Estimates, from a fitted model

For each compound: ML-estimated formation enthalpy [eV/atom]; ML-estimated Debye temperature [K]
Lu2Te3: -1.5 184
BaCu2: -0.06 175
In7S10: -0.74 240
Be3As2: -0.28 495
Ba2AsCl: -1.9 194
GaBr: -0.72 168
Zr5Ga3: -0.59 337
K2TeBr4: -1.3 137
La2Te2S: -2.0 217
AgBiI2Te: -0.32 124
AlGe4: -0.02 335
Ir0.402In0.268Se2: -0.40 202
Si3Rh: -0.15 436
VSmSi2O8: -3.1 518
NbTmBa2O6: -3.5 445
LiSr3: 0.00 149
In2V2Se11: -0.50 175
V2Sb4Rh3: -0.42 286
Fe2IF11: -2.1 250
Mo5Ga3: -0.14 435
FeEuNa3PSe7: -1.0 184
TlP: 0.00 201
Li2TeCrO6: -1.9 561
Ca2SiS4: -1.8 346